Formula, Symmetry, Case, Method, Remark, Result
KIn(AsO4)F, C2/c, -, ML-DFT-r2SCAN, -, conduction-band effective mass 0.4 mₑ
Si0.21875Ge0.78125/Si0.875Ge0.0625Sn0.0625 on Si(001), -, -, ML-HSE06 with spin–orbit coupling, this method failed a lab check, VBO (Si0.21875Ge0.78125 relative to Si0.875Ge0.0625Sn0.0625) 0.5 eV
(010)-oriented CuMgNiCoSe4 surface, Cm, -, ML-r2SCAN+rVV10, -, WF 5.4 eV
β-Ga2O3/β-Al0.25In0.5Ga1.25O3 on β-Al0.5Ga1.5O3(010), -, -, an ML model of a dielectric-dependent hybrid with spin–orbit coupling, this method failed a lab check, VBO (β-Ga2O3 relative to β-Al0.25In0.5Ga1.25O3) -0.2 eV
CaSi7N10, Pc, -, ML-DFT-HSE06, -, estimated bandgap energy 5.2 eV
PdSn3/InGaP2 (001) metal-semiconductor junction, -, -, ML-r2SCAN with HSE06 band edges, this method failed a lab check, n-type barrier height 0.9 eV
Fm-3m Al(111) on P2/c LuTaO4(010), -, -, ML-r2SCAN+rVV10, this method failed a lab check, work of separation 0.6 J m-2
C10H12ClN3O3S, Cc, -, ML-r2SCAN+rVV10, -, hole effective mass 12 mₑ
Pnma SrRuO3(100) on P42/mnm TiO2(100), -, -, ML-r2SCAN+rVV10 with HSE06 band edges, this method failed a lab check, n-type barrier height 1.0 eV
Ca2N/monolayer GaTe contact, -, -, ML-r2SCAN+rVV10, -, unrelaxed work of separation W_sep 1.5 J m-2
Cu3P4S3Br3, Pnma, -, ML-r2SCAN+rVV10, -, conduction-band effective mass 3 mₑ
PdSi/4H-SiC (0001) metal-semiconductor junction, -, -, ML-r2SCAN with HSE06 band edges, this method failed a lab check, n-type barrier height 1.7 eV
magnesium barium sulfide (Mg3BaS4), I-42m, point defect S_Mg, ML-DFT-HSE06, further charges may be stable, acceptor ionization energy (0/−1) 2.0 eV
Ge0.96875Sn0.03125–Si heterointerface grown on GaAs(110), -, -, ML-HSE06 with spin–orbit coupling, this method failed a lab check, CBO (Si relative to Ge0.96875Sn0.03125) -0.4 eV
Hf6Be2CdZr4Te2, Cmmm, -, ML-r2SCAN+rVV10, -, bulk elastic modulus 110 GPa
KYS2 (0001)/RbHgF3 (100) interface, -, -, ML-r2SCAN+rVV10, this method failed a lab check, work of separation 1.2 J m-2